crystal & space group & theory & B0 [GPa] \\
\hline
Ta2AuC & R-3m & ML-DFT-r2SCAN & 225 \\
Ti13Mn10Cr2Co2 & I4/mcm & ML-DFT-r2SCAN & 102 \\